Formula; Space group; Method; VB1–VB2 splitting [eV]
CsSrH2F; P4/mmm; ML-r²SCAN; 0.629
Rb2TeOF4; Cmcm; ML-r²SCAN; 0.001
Rb2BaCdCl6; Fm-3m; ML-r2SCAN+rVV10; 0.001
Ag2Al2Sb2O7; P-3m1; ML-r²SCAN; 0.018
Li2ZnSnO4; Im-3m; ML-r²SCAN; 0.005
Ba6Tm2Ti4O17; P63/mmc; ML-r²SCAN; 0.000
CsThReN4; P1; ML-r²SCAN; 0.097
C14H6CoKSr2O8; I41/a; ML-r2SCAN+rVV10; 0.000
CuGa2PSe2; Cmc21; ML-r²SCAN; 0.007
PF5; Pnma; ML-r2SCAN+rVV10; 0.001
Ga3Te3I; Pnma; ML-r2SCAN+rVV10; 0.001
CsTmHgTe3; Cmcm; ML-r2SCAN+rVV10; 0.100
TlSb3I6Cl6; P1; ML-r2SCAN+rVV10; 0.161
Bi16Sb2Te3As6Se9; P3m1; ML-r2SCAN+rVV10; 0.106
Ba4Si4Se9O; R-3m; ML-r2SCAN+rVV10; 0.003
C16H18N2Zn; P-1; ML-r2SCAN+rVV10; 0.120